| formula | space group | theory | hole mass [m_e] |
|---|---|---|---|
| BaO6Pb2Zr | I4mm, no. 107 | ML-r²SCAN | 0.91 |
| NaLiBaH4 | Cmcm | ML-r²SCAN | 0.94 |
| C14H15N5O | P-1 | ML-r²SCAN+rVV10 | 8.8 |
| Zn3Al2Sn3As8 | Pca21 | ML-r²SCAN+rVV10 | 0.41 |